Task: estimate the ML-r2SCAN+rVV10 result for amorphous As0.59Se0.22Ge0.11P0.08 (remark: a learned potential made the glass).
Answer: average bond distance 2.44 Å

Task: estimate the ML-DFT-HSE06 result for Mo2S2Se4W (space group P3m1, #156).
Answer: reflectance in the transparent region below the gap 0.29